LaY$_4$Zr$_2$ZnPd$_2$ [No. 164]; ML-DFT-r2SCAN; Drude plasma frequency calculated with r2SCAN: 2.59 eV
K$_3$NaGa$_4$O$_8$ [No. 14]; ML-DFT-HSE06; predicted energy gap: 4.70 eV
film of a-Ga$_{0.8}$Si$_{0.2}$O$_{1.6}$ on Si; ML-r2SCAN with hybrid band edges (remark: a learned potential made the glass; this method failed a lab check); conduction band lineup (Ga$_{0.8}$Si$_{0.2}$O$_{1.6}$ measured from Si): -0.11 eV
ScPd$_3$Au$_4$ [No. 71]; ML-DFT-r2SCAN; ω$_p$: 4.49 eV